Properties predicted by machine learning for known or invented materials (not simulated directly)

rhombohedral Mg5O4S (No. 160)
functional: ML-r²SCAN+rVV10 and r²SCAN
polaron-renormalised hole mass: 6.2 m₀

YLuIn2Te3S3 (P-1)
functional: ML-r²SCAN
polaron-renormalised hole mass: 0.68 m₀

W3O4S2 (P-6m2)
functional: ML-r²SCAN+rVV10 and r²SCAN
polaron-renormalised hole mass: 0.95 m₀

tetragonal NSbSeSr4 (No. 123)
functional: ML-r²SCAN+rVV10 and r²SCAN
polaron-renormalised hole mass: 0.74 m₀

monoclinic Hf2MgRb2Se6 (No. 12)
functional: ML-r²SCAN+rVV10 and r²SCAN
polaron-renormalised hole mass: 0.92 m₀

orthorhombic AsLaSe3 (No. 33)
functional: ML-r²SCAN
polaron-renormalised hole mass: 0.46 m₀

monoclinic O5PaTa (No. 15)
functional: ML-r²SCAN+rVV10 and r²SCAN
polaron-renormalised hole mass: 4.8 m₀

tetragonal AgBr9Mo (No. 139)
functional: ML-r²SCAN+rVV10 and r²SCAN
polaron-renormalised hole mass: 1.88 m₀

ZnSCN (Pnnm)
functional: ML-r²SCAN
polaron-renormalised hole mass: 1.66 m₀

BaSrCdSb2 (Cmc21)
functional: ML-r²SCAN+rVV10 and r²SCAN
polaron-renormalised hole mass: 0.323 m₀

monoclinic Ba5Rb8Sb8Sn (No. 4)
functional: ML-r²SCAN+rVV10 and r²SCAN
polaron-renormalised hole mass: 1.79 m₀

trigonal BiHfO6Sb (No. 163)
functional: ML-r²SCAN
polaron-renormalised hole mass: 1.01 m₀